- film of Ta on AlGaSb2(001): ML-DFT-r2SCAN interfacial energy 0.7 J m-2
- film of VB2 on CdTe(001): ML-DFT-r2SCAN interfacial energy 1.8 J m-2
- film of Er5Ga3 on ZnO(10-10): ML-DFT-r2SCAN interfacial energy -5.0 J m-2
- film of Ti3Au on AlGaN2(0001): ML-DFT-r2SCAN interfacial energy -0.6 J m-2
- film of CrB on SiGe(110): ML-DFT-r2SCAN interfacial energy 1.7 J m-2
- film of AuGa on Ga2AsP(110): ML-DFT-r2SCAN interfacial energy 0.8 J m-2
- film of TiIr on 4H-SiC(000-1): ML-DFT-r2SCAN interfacial energy 1.4 J m-2
- film of Sc on Ge(110): ML-DFT-r2SCAN interfacial energy -3.3 J m-2
- Lu3Si5 on ZnTe(001): ML-DFT-r2SCAN interfacial energy 0.2 J m-2
- Hf3Si2 on InAlP2(001): ML-DFT-r2SCAN interfacial energy 0.2 J m-2
- film of Nb3Ir on CdTe(001): ML-DFT-r2SCAN interfacial energy 1.1 J m-2
- film of Hf5Si3 on Si(111), with segregated Sc: ML-DFT-r2SCAN interfacial energy 0.5 J m-2
- film of PtIn2 on CdSe(0001): ML-DFT-r2SCAN interfacial energy 0.6 J m-2
- film of YIr on Ga2AsP(110): ML-DFT-r2SCAN interfacial energy -0.2 J m-2
- Cr3Si on H-terminated diamond(001): ML-DFT-r2SCAN interfacial energy 3.0 J m-2
- film of Ni2Si on 6H-SiC(000-1): ML-DFT-r2SCAN interfacial energy 1.9 J m-2